Estimated by a model fitted to DFT

With estimated r²SCAN+rVV10, we obtain for P63/mmc Ru(10-11) on Pm-3m ErMg(110) a work of interfacial separation of 4.12 J/m².

With estimated r²SCAN+rVV10, we obtain for orthorhombic Pb3O4(100) covered by tetragonal BaHI(001) a work of interfacial separation of 0.29 J/m².

With estimated r²SCAN+rVV10, we obtain for Fm-3m MgS(100) on Ima2 Sr2In2O5(100) a work of interfacial separation of 1.53 J/m².

Calculations on monoclinic PrCuS2(001) covered by rhombohedral BiI3(0001) with estimated r²SCAN+rVV10 yield a work of interfacial separation of 0.26 J/m².

With estimated r²SCAN+rVV10, we obtain for cubic AlAs(110) covered by hexagonal MgB2(10-11) (remark: this method failed a lab check: work of separation) a work of interfacial separation of 1.32 J/m².

With estimated r²SCAN+rVV10, we obtain for Pm-3m AuZn(110) on Pm-3n Cr3Si(100) a work of interfacial separation of 3.03 J/m².

Calculations on P63mc MoN(10-10) on P21/c Ca3WO6(001) with estimated r²SCAN+rVV10 (remark: this method failed a lab check: work of separation) yield a work of interfacial separation of 2.44 J/m².

Calculations on trigonal CaMg2N2(0001) covered by tetragonal GdVO4(100) with estimated r²SCAN+rVV10 yield a work of interfacial separation of 1.02 J/m².